Surrogate-model predictions for real and hypothetical materials (not first-principles results):

| crystal | symmetry | case | theory | result |
|---|---|---|---|---|
| In2Y3KSe6 | C2/m | - | ML-r²SCAN+rVV10 | Tr(κL)/3 of the isotopically pure material at 300 K (BTE, r2SCAN functional) 1.05 W/m-K |
| ordered TiSi0.5Sn1.5S6 | C2/c | - | ML-r²SCAN | Tr(κL)/3 of the isotopically pure material at 300 K (BTE, r2SCAN functional) 1.41 W/m-K |
| RhTe6Br3 | R-3c | temperature: 300 | ML-r²SCAN+rVV10 | Tr(κL)/3 of the isotopically pure material at 300 K (BTE, r2SCAN functional) 1.01 W/m-K |
| Mg2CaMoO6 | Fm-3m | at 300 K | ML-r²SCAN+U | isotopically pure κph 4.5 W/m-K |
| Bi2GdO4Br | P4/mmm | temp. 300 K | ML-r²SCAN | isotopically pure κph 6.7 W/m-K |
| VSn2TlCl8 | P-1 | temp. 300 K | ML-r²SCAN+U+rVV10 | isotopically pure κph 0.55 W/m-K |
| HfTiV2P2O9 | I41/a | at 300 K | ML-r²SCAN+U | isotopically pure κph 3.9 W/m-K |
| Ti4Rb2O9 | C2/m | - | ML-r²SCAN | Tr(κL)/3 of the isotopically pure material at 300 K (BTE, r2SCAN functional) 2.70 W/m-K |
| Mg3CaLiN3 | R3m | temperature: 300 | ML-r²SCAN+rVV10 | Tr(κL)/3 of the isotopically pure material at 300 K (BTE, r2SCAN functional) 11.4 W/m-K |
| Ag24Cu6NbAsP8Se40 | C2 | - | ML-r²SCAN+rVV10 | Tr(κL)/3 of the isotopically pure material at 300 K (BTE, r2SCAN functional) 0.266 W/m-K |
| behierite (TaBO4) | - | - | ML-r²SCAN | Tr(κL)/3 of the isotopically pure material at 300 K (BTE, r2SCAN functional) 44 W/m-K |
| Pd2ZrPaSb2 | I-42d | temp. 300 K | ML-r²SCAN | isotopically pure κph 4.9 W/m-K |
| Pt3V2Se8 | Pbam | at 300 K | ML-r²SCAN | isotopically pure κph 7.4 W/m-K |
| GaGd2RbSe4 | Cmc2_1 | temp. 300 K | ML-r²SCAN+rVV10 | isotopically pure κph 1.79 W/m-K |
| KAuS2O8 | P-1 | temp. 300 K | ML-r²SCAN | isotopically pure κph 1.29 W/m-K |
| Rh7Cr12AlO48 | P1 | temp. 300 K | ML-r²SCAN+U | isotopically pure κph 2.32 W/m-K |